Surrogate-model predictions

Within ML-predicted r²SCAN+rVV10, Pm-3m TiTc(100) on P-4m2 CdZnTe2(001) [zincblende (100)] (remark: this method failed a lab check: work of separation) is found to have a work of separation of 2.6 J/m².

C40 TaGe2(10-11) covered by cubic YbHg(100) was studied in ML-predicted r²SCAN+rVV10, where its work of separation equals 2.77 J/m².

trigonal Ta2C(01-11) covered by hexagonal Nb2AlC(0001) was studied in ML-predicted r²SCAN+rVV10, where its work of separation equals 5.06 J/m².

tetragonal ZnGa2Se4(100) covered by cubic LaSn3(100) was studied in ML-predicted r²SCAN+rVV10 (remark: this method failed a lab check: work of separation), where its work of separation equals 0.89 J/m².